Surrogate-model predictions

Task: estimate the estimated r²SCAN+rVV10 result for Pm-3m ErMg(100) on P63/mmc La(0001).
Answer: work per unit area to separate the interface into two free surfaces 1.94 J/m²

Task: estimate the estimated r²SCAN+rVV10 result for tetragonal molybdenum dioxide (100) with a monoclinic Nb6C5 (021) overlayer.
Answer: work per unit area to separate the interface into two free surfaces 2.36 J/m²

Task: estimate the estimated r²SCAN+rVV10 result for P4/mmm TaRu(110) on I4/mmm Bi2O2Se(112) (remark: this method failed a lab check: work of separation).
Answer: work per unit area to separate the interface into two free surfaces 2.56 J/m²

Q: What does estimated r²SCAN+rVV10 give for cubic Pd13Te3 (111) with a bcc cesium (111) overlayer?
A: The work per unit area to separate the interface into two free surfaces is 1.52 J/m².

Task: estimate the estimated r²SCAN+rVV10 result for Li(110) on Al2SiO5(001) (andalusite structure) (remark: this method failed a lab check: a work of adhesion's change between two substrates).
Answer: reversible work per unit area to separate the interface into two free surfaces 1.58 J/m²

Task: estimate the estimated r²SCAN+rVV10 result for Pnma IrGe(001) on P-421c Pd4S(110).
Answer: work per unit area to separate the interface into two free surfaces 3.2 J/m²

Task: estimate the estimated r²SCAN+rVV10 result for Fd-3m HfW2(100) on P63/mmc Nb2AlC(0001).
Answer: work per unit area to separate the interface into two free surfaces 4.98 J/m²

Task: estimate the estimated r²SCAN+rVV10 result for β′-NbRu (111) with a tetragonal niobium phosphide (001) overlayer.
Answer: work per unit area to separate the interface into two free surfaces 4.52 J/m²

Task: estimate the estimated r²SCAN+rVV10 result for C2/m Sc2Si2O7(110) on P-3m1 Ho2O2Se(0001).
Answer: work per unit area to separate the interface into two free surfaces 1.31 J/m²

Task: estimate the estimated r²SCAN+rVV10 result for rhombohedral Ca2PI (0001) with a rhombohedral PdCoO2 (0001) overlayer (remark: this method failed a lab check: work of separation).
Answer: work per unit area to separate the interface into two free surfaces 0.91 J/m²

Q: What does estimated r²SCAN+rVV10 give for tetragonal iron platinum (001) with a hexagonal YCu5 (0001) overlayer?
A: The work per unit area to separate the interface into two free surfaces is 3.77 J/m².

Q: What does estimated r²SCAN+rVV10 give for Pnma MoGe2(001) on Fm-3m ErSb(100)?
A: The work per unit area to separate the interface into two free surfaces is 1.81 J/m².

Task: estimate the estimated r²SCAN+rVV10 result for cubic ScPdSb (110) with a half-Heusler TmNiSb (110) overlayer.
Answer: work per unit area to separate the interface into two free surfaces 3.02 J/m²

Q: What does estimated r²SCAN+rVV10 give for cubic niobium carbide (100) with a CsCl-type HoHg (100) overlayer?
A: The work per unit area to separate the interface into two free surfaces is 2.8 J/m².

Q: What does estimated r²SCAN+rVV10 give for orthorhombic AlGaN2 (010) [wurtzite (10-10)] with a CaCu5-type ThIr5 (11-21) overlayer (remark: this method failed a lab check: work of separation)?
A: The work per unit area to separate the interface into two free surfaces is 3.02 J/m².

Q: What does estimated r²SCAN+rVV10 give for Fddd TiSi2(111) on P-3m1 SrMg2Bi2(10-11) (remark: this method failed a lab check: work of separation)?
A: The work per unit area to separate the interface into two free surfaces is 0.98 J/m².

Q: What does estimated r²SCAN+rVV10 give for trigonal tellurium (10-10) with a monoclinic titanium monoxide (001) overlayer (remark: this method failed a lab check: work of separation)?
A: The work per unit area to separate the interface into two free surfaces is 2.02 J/m².

Q: What does estimated r²SCAN+rVV10 give for Cmcm Fe3Al2Si4(001) on P21/m Ir4Si5(001)?
A: The work per unit area to separate the interface into two free surfaces is 3.97 J/m².

Q: What does estimated r²SCAN+rVV10 give for cubic cadmium telluride (111)B with an orthorhombic Pt2Ge3 (100) overlayer (remark: this method failed a lab check: work of separation)?
A: The work per unit area to separate the interface into two free surfaces is 1.23 J/m².

Task: estimate the estimated r²SCAN+rVV10 result for fcc platinum (110) with a cubic lanthanum dihydride (110) overlayer.
Answer: work per unit area to separate the interface into two free surfaces 4.01 J/m²

Q: What does estimated r²SCAN+rVV10 give for P4/mmm MnGa(001) on Fm-3m TiN(100)?
A: The work per unit area to separate the interface into two free surfaces is 2.32 J/m².

Task: estimate the estimated r²SCAN+rVV10 result for β-PbF2 (111) with a hexagonal scandium oxysulfide (0001) overlayer.
Answer: work per unit area to separate the interface into two free surfaces 0.7 J/m²

Q: What does estimated r²SCAN+rVV10 give for cubic SrPd2 (111) with a cubic lanthanum antimonide (100) overlayer?
A: The work per unit area to separate the interface into two free surfaces is 1.45 J/m².

Q: What does estimated r²SCAN+rVV10 give for cubic carbon (100) with an orthorhombic thorium diselenide (100) overlayer?
A: The work per unit area to separate the interface into two free surfaces is 1.7 J/m².

Q: What does estimated r²SCAN+rVV10 give for Pm-3m Pd3Sn(100) on R-3m PtTe(0001)?
A: The work per unit area to separate the interface into two free surfaces is 2.02 J/m².

Q: What does estimated r²SCAN+rVV10 give for Cmc21 WP2(111) on R-3m KHoS2(10-14) (remark: this method failed a lab check: work of separation)?
A: The work per unit area to separate the interface into two free surfaces is 1.04 J/m².

Task: estimate the estimated r²SCAN+rVV10 result for cubic scandium monosulfide (100) with a body-centered tetragonal indium (110) overlayer.
Answer: work per unit area to separate the interface into two free surfaces 0.83 J/m²

Q: What does estimated r²SCAN+rVV10 give for Pa-3 PdAs2(110) on P63/mmc Cr2AlC(10-10)?
A: The work per unit area to separate the interface into two free surfaces is 1.68 J/m².

Q: What does estimated r²SCAN+rVV10 give for Aea2 Si2CN4(100) on Fm-3m K2SnCl6(100)?
A: The work per unit area to separate the interface into two free surfaces is 0.41 J/m².

Task: estimate the estimated r²SCAN+rVV10 result for fcc nickel (100) with a hexagonal SrPd5 (10-10) overlayer.
Answer: work per unit area to separate the interface into two free surfaces 3.41 J/m²

Task: estimate the estimated r²SCAN+rVV10 result for trigonal thulium oxysulfide (01-11) with a monoclinic molybdenum dioxide (100) overlayer (remark: this method failed a lab check: work of separation).
Answer: work per unit area to separate the interface into two free surfaces 1.5 J/m²

Q: What does estimated r²SCAN+rVV10 give for hexagonal Nb2AlC (0001) with a hexagonal zirconium (0001) overlayer?
A: The work per unit area to separate the interface into two free surfaces is 4.8 J/m².